At the ML-r2SCAN+U level, Sr₂MnTaO₆ (P2₁/c) shows a m*_DOS,h of 1.78 m0.